cubic PbSe (100) with a cubic LaH2 (111) overlayer, lattice match 3 by ML-r2SCAN+rVV10 (remark: this method failed a lab check) → W_sep 1.03 J m-2
Ni(Tl) alloy at 750 K by ML-r2SCAN → Gibbs free energy of grain boundary segregation -0.97 eV